Machine-learning estimates for materials that may not exist (not first-principles results):

Li4SnO3 (Pbca) by ML-DFT (r2SCAN) -> energy separation between the two highest valence bands 0.003 eV
Sr2MgSb2 (Ibam) by ML-r2SCAN+rVV10 -> energy separation between the two highest valence bands 0.091 eV
CaSi2B28 (P1) by ML-DFT (r2SCAN) -> energy separation between the two highest valence bands 0.153 eV
Ba3GaSb3 (Cmce) by ML-r2SCAN+rVV10 -> energy separation between the two highest valence bands 0.007 eV
Na2GdInCl6 (P-4) by ML-r2SCAN+rVV10 -> energy separation between the two highest valence bands 0.894 eV
Na7O2BrF2 (I4/mmm) by ML-DFT (r2SCAN) -> energy separation between the two highest valence bands 0.000 eV
C11H14ClNO2 (P2_1) by ML-r2SCAN+rVV10 -> energy separation between the two highest valence bands 0.000 eV
YbMgNiO4 (P-1) by ML-DFT (r2SCAN) -> energy separation between the two highest valence bands 0.089 eV
Cs2Fr2ZnGa2 (R-3m) by ML-r2SCAN+rVV10 -> energy separation between the two highest valence bands 0.354 eV
B2S3 (Cm) by ML-r2SCAN+rVV10 -> energy separation between the two highest valence bands 0.714 eV
PtSeO3 (Pm) by ML-r2SCAN+rVV10 -> energy separation between the two highest valence bands 0.562 eV
Sr3SeS4I2 (Amm2) by ML-DFT (r2SCAN) -> energy separation between the two highest valence bands 0.146 eV